Machine-learning estimates, not calculations

ThRh3(111)/AlF3(0001); estimated r2SCAN+rVV10 (remark: this method failed a lab check: work of separation); work of separation W_sep 1.3 J m-2
BaZnOS(010)/LiH(100); estimated r2SCAN+rVV10; work of separation W_sep 0.28 J m-2
TiAl(101) on a PbWO4(101) (scheelite structure) substrate; estimated r2SCAN+rVV10 (remark: this method failed a lab check: a work of adhesion's change between two substrates); work of separation W_sep 0.93 J m-2
Fe(110)/ZrW2(111); estimated r2SCAN+rVV10; work of separation W_sep 5.41 J m-2